## ordered NbIn0.25Ga0.75O4 [#12]
ML-r²SCAN+U results
static dielectric constant: 24

## Ge1 Se4 Sr3 [#31]
ML-r²SCAN and r²SCAN+rVV10 results
static dielectric constant: 23

## AgMgF5 [C2/c]
ML-r²SCAN+U and HSE06 results
static dielectric constant: 6.3

## C2 Er1 Li4 O4 Sc2 Y1 [#161]
ML-r²SCAN results
static dielectric constant: 48

## LaCuZnN2 [P3m1]
ML-r²SCAN results
static dielectric constant: 30

## Ho1 Na3 O7 Si2 [#176]
ML-r²SCAN results
static dielectric constant: 8

## La4 Te7 Zn1 [#1]
ML-HSEsol results
static dielectric constant: 20

## Ba1 F6 Fe1 Zn1 [#15]
ML-r²SCAN+U and HSE06 results
static dielectric constant: 9

## Al3 B1 Mg2 O8 [#63]
ML-r²SCAN0 results
static dielectric constant: 8

## Al4 Fe1 O21 V6 [#2]
ML-r²SCAN+U and HSE06 results
static dielectric constant: 14

## Ga1 N3 P1 [#1]
ML-HSE06 results
static dielectric constant: 9

## calcium tungstate [#60]
ML-r²SCANh results
static dielectric constant: 12

## ordered Cd0.5Zn0.5S [#160]
ML-r²SCAN results
static dielectric constant: 9

## BaErAgTe3 [I4mm]
ML-r²SCANh results
static dielectric constant: 16

## Ba1 F4 Hg1 [#107]
ML-PBEsol+U results
static dielectric constant: 12

## SrZn3O4 [P3121]
ML-r²SCAN results
static dielectric constant: 12

## F1 H1 Ni1 O1 [#160]
ML-r²SCAN+U and HSE06 results
static dielectric constant: 5.3

## K3 Lu1 Nb1 Te8 V1 [#61]
ML-r²SCAN results
static dielectric constant: 20

## ordered K0.5Na0.5HoCu2S3 [#2]
ML-r²SCAN and r²SCAN+rVV10 results
static dielectric constant: 13

## In4 Se9 Y2 [#165]
ML-r²SCAN results
static dielectric constant: 21

## O22 Sc8 Zr5 [#38]
ML-r²SCAN0 results
static dielectric constant: 21

## Ca1 O5 Si1 Sn1 [#15]
ML-r²SCAN results
static dielectric constant: 15

## B4 Bi2 O9 [#18]
ML-r²SCAN results
static dielectric constant: 13

## ordered AgGa0.5Al0.5S2 [#82]
ML-r²SCAN results
static dielectric constant: 8